Estimates, from a fitted model

For each compound: ML-estimated formation enthalpy [eV/atom]; ML-estimated Young's modulus [GPa]; ML-estimated atomic volume [Å³/atom]
C3Cl6O8: -0.21 11.1 18.75
cobalt palladium chloride Co3PdCl11: -0.83 29.1 22.7
vanadium phosphide V3P8: -0.51 221 14.36
rubidium lutetium chloride RbLu3Cl10: -2.53 27.3 28.7
cesium potassium yttrium hydride Cs8K3Y3H20: -0.40 27.4 22.6
intermetallic CdCr2: 0.17 155 15.15
intermetallic Nb0.981Pd0.3Au1.7 [P6/mmm, no. 191]: -0.20 187 16.65
Er4SBr9Cl: -2.16 31.7 29.3
calcium chromium oxide Ca6CrO8: -3.09 181 13.47
intermetallic Y2FeNi: -0.18 79 20.5
Cl1 Ho1 S1: -2.48 52 25.9
SbSe: -0.23 45.7 27.4
niobium titanium phosphide Nb0.95Ti0.05P0.95: -1.04 284 15.78
copper nickel vanadium oxide Cu0.03Ni0.97V2O6: -2.11 136 10.91
iron trihydride (FeH3) [R-3c, no. 167]: 0.07 214 5.87
lanthanum titanium oxide La12TiO20: -3.72 136 16.78